Values estimated by a neural network for materials that may not exist

crystal  space group  case  functional  remark  result
NASICON-type AgTi<sub>2</sub>P<sub>3</sub>O<sub>12</sub>  -  -  ML-GW (G₀W₀@r2SCAN)  -  estimated lowest direct energy gap with spin–orbit effects 4.53 eV
CsRbZn13Si3Sn4  R-3m  -  ML-r2SCAN  -  vibrational energy at 0 K 24.7 meV/atom
Ni<sub>5</sub>O<sub>5</sub>·H<sub>2</sub>O  P-1  -  ML-r2SCAN+U  -  vibrational Helmholtz free energy at 298 K 81 meV/atom
BaCa<sub>2</sub>Si<sub>3</sub>  P6/mmm  -  ML-r2SCAN  -  imaginary part of the interband dielectric function at 1 eV 11.7
Th<sub>3</sub>Sr<sub>2</sub>BaAs<sub>6</sub>  P3m1  -  ML-r2SCAN+rVV10  -  cohesive energy per atom 5.18 eV per atom
KH<sub>3</sub>Cr<sub>2</sub>O<sub>8</sub>  P2<sub>1</sub>/c  -  ML-r2SCAN shifted to the HSE06 gap  -  direct optical absorption onset E<sub>onset</sub> at 10 μm⁻¹ 4.32 eV
SnFeCuS<sub>4</sub>  I-4  -  ML-r2SCAN  -  magnetization 0.000 T
Mo<sub>3</sub>SrO<sub>10</sub>  P2<sub>1</sub>/c  -  ML-HSE06  -  optical birefringence 0.214
Ca<sub>2</sub>Cs<sub>3</sub>Cl<sub>7</sub>  I4/mmm  -  ML-r2SCAN  -  cohesive energy per atom 3.84 eV per atom
Sr8Mn4SnGe7O4S24  Cm  -  ML-r2SCAN  -  energy change from FM to the most stable non-FM ordering -19 meV per magnetic atom
LiSrGaF6  P-31c  -  ML-r2SCAN  -  ω<sub>max</sub> 588 1/cm
Fe<sub>29</sub>Ta<sub>3</sub>Th<sub>2</sub>Lu<sub>3</sub>  R-3m  -  ML-r2SCAN  -  magnetization 1.476 T
AlKRb<sub>2</sub>H<sub>6</sub>  Fm-3m  -  ML-r2SCAN  -  density-of-states mass m<sub>d</sub>* for holes 3.45 m_e
SnRb<sub>2</sub>F<sub>8</sub>  C2/m  -  ML-r2SCAN+rVV10 and HSE06  -  strongest infrared line wavenumber 581 1/cm
Pt<sub>15</sub>MoAl<sub>4</sub>Sr<sub>3</sub>  P-3m1  -  ML-r2SCAN  -  imaginary part of the interband dielectric function at 2 eV 23.4
KY4TaGeO10  P-1  -  ML-r2SCAN  -  estimated change in band gap per unit volumetric strain 2.64 eV
TiAlSnF9  P-1  -  ML-r2SCAN shifted to the HSE06 gap  -  static electronic birefringence 0.034
Al<sub>2</sub>Mg<sub>2</sub>S<sub>5</sub>  R3m  -  ML-HSE06  -  estimated E<sub>g</sub>^dir 2.74 eV
Mo<sub>2</sub>Sr<sub>3</sub>O<sub>7</sub>  Cc  at a temperature of 300 K  ML-r2SCAN+U  -  c-axis lattice thermal conductivity 2.89 W/(m K)
Li2TiW3O12  R-3m  -  ML-r2SCAN shifted to the HSE06 gap  -  direct optical absorption onset E<sub>onset</sub> at 1 μm⁻¹ 4.11 eV
LaZrF7  P21  -  ML-r2SCAN  -  strongest infrared line wavenumber 491 1/cm
Al<sub>2</sub>Ir<sub>2</sub>MgLa  P-3m1  -  ML-r2SCAN  -  imaginary part of the interband dielectric function at 0.5 eV 41.7
In<sub>3</sub>Zn<sub>4</sub>MgBa<sub>2</sub>  P-4m2  -  ML-r2SCAN  -  imaginary part of the interband dielectric function at 3 eV 13.0
LaScO3  R-3c  at 300 K  ML-r2SCAN  -  κ<sub>ph</sub> with boundary scattering for 100 nm grains 2.41 W/(m K)
Sn<sub>2</sub>Be<sub>2</sub>As<sub>3</sub>P  C2  point defect Ni<sub>Sn</sub>, in the growth environment that most promotes this defect  ML-r2SCAN with HSE06 band edges  further charges may be stable  ΔE<sub>f</sub>(q = 0) with the Fermi energy at the VBM 2.07 eV
HgAlO2  P21/m  at 300 K  ML-r2SCAN+rVV10  -  C<sub>V</sub> 2.47 MJ/(m³ K)
Fr<sub>2</sub>TeO<sub>2</sub>F<sub>4</sub>  C2/m  -  ML-r2SCAN shifted to the HSE06 gap  -  Abbe number V<sub>d</sub> 56.1
Y2Te3  C2/m  -  ML-r2SCAN+D4  -  density 5.39 g/cc
Ba2Mn(AsO4)2  P21/c  -  ML-r2SCAN+U and HSE06  -  largest ω<sub>LO</sub> among the polar modes 891 1/cm
CrFeSr<sub>2</sub>O<sub>5</sub>  P6<sub>3</sub>/mmc  -  ML-r2SCAN+U  -  first-order pressure coefficient of the electronic gap -6 meV/GPa
RhOF  P2<sub>1</sub>  -  ML-r2SCAN  -  electron DOS mass m<sub>de</sub> 4.4 m_e
Ag<sub>3</sub>Tl<sub>2</sub>Ta<sub>5</sub>S<sub>10</sub>  P-31m  -  ML-r2SCAN  -  magnetization M 0.000 μ_B/atom